Approximate values from a learned model for materials that may not exist:

When a neutral Au vacancy in Au3Sn2Si3P6 (space group I-43m) is calculated with ML-r2SCAN, the M$_{tot}$(with vacancy) − M$_{tot}$(pristine) is 0.001 μ_B.

When a neutral aluminum vacancy in Pd$_{10}$Al$_{21}$Nb$_2$Sr$_3$ (space group I2$_1$2$_1$2$_1$, no. 24) is calculated with ML-r2SCAN, the M$_{tot}$(with vacancy) − M$_{tot}$(pristine) is 0.002 μ_B.